Crystal & Theory & Remark & Schottky barrier height for electrons [eV] \\
\hline
TiCu on α-Ga2O3 (0001) & ML-r2SCAN with HSE06 band edges & this method failed a lab check & 0.00 \\
W5Si3 on Si(110), with segregated Pt & ML-r2SCAN with HSE06 band edges & this method failed a lab check & 0.71 \\
V3Ge on SiGe (100) & ML-r2SCAN with HSE06 band edges & this method failed a lab check & 0.64 \\
TaIr on c-BN (001) & ML-r2SCAN with HSE06 band edges & this method failed a lab check & 3.33 \\